Calculated results with some random noise added

A nearest-neighbor pair of magnesium at a zirconium site and aluminum replacing a zirconium atom in monoclinic ZrO2 was studied in approximate HSE06, where its binding energy (positive if they attract) (Al_Zr(-1) + Mg_Zr(-2) → Al_Zr–Mg_Zr(-3)) equals -0.26 eV.
Within approximate HSE06, N substituting for O next to substitutional F on the O site in β-Ga2O3 (remark: F_O–N_O(+4) may not be converged) is found to have a ε(+4/+2) above the valence band maximum of 0.9 eV.